rhombohedral Rb4HgW2O6F6 (space group R-3m), (0001) facet by ML-r2SCAN+rVV10 => ionisation energy 5.82 eV
rhombohedral PbSiCl6 (space group R-3m), (11-20) facet by ML-r2SCAN+rVV10 => ionisation energy 7.88 eV
monoclinic Sr16Sn7WO32 (space group P2/m), (11-2) facet by ML-r2SCAN => ionisation energy 2.79 eV
orthorhombic ZnHg2Se3 (space group Cmc21), (100) facet by ML-r2SCAN => ionisation energy 5.68 eV